The numbers that follow are not calculations or measurements: all are machine-learned estimates of what the specified method would give. Some random noise has been added.

The estimated HSE06 result for the E_b for neutral pair from neutral constituents (isolated defects minus complex) of a Ta_La-Li_La pair in rhombohedral perovskite LAO is about 5.03 eV.
At the estimated HSE06 level, the pair binding energy (neutral defects, positive means attraction) for a nearest-neighbor Bi_O–F_i pair in alpha-aluminum oxide is about 2.07 eV.
Note that the estimated HSE06 pairing energy for neutral defects (positive if bound) for S_O–Zn_Al in theta-alumina is 1.69 eV.
Method: estimated HSE06; property: neutral-state binding energy; structure: the La_W substitutional defect paired with one O atom adsorbed on the sheet at nearest-neighbour distance in 1L WS2; value: 1.3 eV.
For a nearest-neighbor H_As–Cu_Al pair in aluminum arsenide, the estimated HSE06 pairing energy (energy cost of separating the pair) for neutral defects is 1.8 eV.
In estimated HSE06, the pairing energy for neutral pair from neutral constituents (> 0 is attractive) associated with Sb<sub>Si</sub>-B<sub>i</sub> in quartz (silica) (P3<sub>2</sub>21) is 4.4 eV.
The estimated HSE06 data give the binding energy (positive if they attract) (between neutral defects) for Se$_{S}$–F$_{i}$ in zinc-blende ZnS (F$\bar{4}$3m) as about 0.8 eV.
In the case of the nitrogen–gold complex (N(O)–Auᵢ) in hexagonal La₂O₃, the binding energy (positive if they attract) (between neutral defects) from estimated HSE06 is 1.1 eV.
In this work, the binding energy for neutral defects (positive means attraction) for the Zn<sub>Ga</sub>–As<sub>O</sub> pair in monoclinic Ga<sub>2</sub>O<sub>3</sub> at the estimated HSE06 level is 1.3 eV.
Checked the estimated HSE06 Eb (positive = bound) for neutral pair from neutral constituents for the Co(i)-Cu(Zn) complex in zinc selenide ZnSe and got about 2.22 eV.
We report the estimated HSE06 binding energy E_b (isolated defects minus complex) for neutral defects for a vacancy of Ga next to C on P's site in zinc-blende GaP (F-43m) as about 0.4 eV.
Note on As on In's site next to Sn on In's site in bixbyite In2O3 (Ia-3): binding energy (positive if they attract) (between neutral defects) with estimated HSE06 is 0.06 eV.
The predicted binding energy of the complex (neutral defects, > 0 is attractive) for Mn on Cu's site next to interstitial H in Cu2O (Pn-3m), using estimated HSE06, is 1.8 eV.
